Neural-network predictions for materials that may not exist

At the ML-r2SCAN+rVV10 with HSE06 band edges level, a Pb (111)/GaGeTe (0001) Schottky contact (remark: this method failed a lab check) shows a hole Schottky barrier of 0.65 eV. According to ML-r2SCAN+rVV10 with HSE06 band edges, an Al (110)/KErS2 (10-14) Schottky contact (remark: this method failed a lab check; 4f levels left out) has a hole Schottky barrier of 2.43 eV. At the ML-r2SCAN+rVV10 with HSE06 band edges level, a K (100)/K2SnCl6 (110) Schottky contact (remark: this method failed a lab check) shows a hole Schottky barrier of 3.74 eV. At the ML-r2SCAN+rVV10 with HSE06 band edges level, a Fe (100)/MgI2 (0001) Schottky contact (remark: this method failed a lab check) shows a hole Schottky barrier of 3.67 eV. At the ML-r2SCAN+rVV10 with HSE06 band edges level, P-3m1 Ag2F(01-11) on P63mc AlN(10-10) (remark: this method failed a lab check) shows a hole Schottky barrier of 1.89 eV. According to ML-r2SCAN+rVV10 with HSE06 band edges, a WC (10-10)/Bi2GeTe4 (0001) Schottky contact (remark: this method failed a lab check) has a hole Schottky barrier of 0.36 eV. According to ML-r2SCAN+rVV10 with HSE06 band edges, a NdHg (100)/BiF3 (010) Schottky contact (remark: this method failed a lab check; 4f levels left out) has a hole Schottky barrier of 4.64 eV. At the ML-r2SCAN+rVV10 with HSE06 band edges level, a Ti2AlC (0001)/trigonal La2O3 (0001) Schottky contact (remark: this method failed a lab check) shows a hole Schottky barrier of 4.52 eV. At the ML-r2SCAN+rVV10 with HSE06 band edges level, a HfTe2 (0001)/ZrCl2 (0001) Schottky contact (remark: this method failed a lab check) shows a hole Schottky barrier of 0.18 eV. According to ML-r2SCAN+rVV10 with HSE06 band edges, a Zr3O (10-11)/BAs (110) Schottky contact (remark: this method failed a lab check) has a hole Schottky barrier of 0.47 eV. According to ML-r2SCAN+rVV10 with HSE06 band edges, a RuO2 (101)/Bi2Te3 (0001) Schottky contact (remark: this method failed a lab check) has a hole Schottky barrier of 0.61 eV. At the ML-r2SCAN+rVV10 with HSE06 band edges level, a Co2Si (100)/CdF2 (111) Schottky contact, lattice match 2 (remark: this method failed a lab check) shows a hole Schottky barrier of 4.88 eV.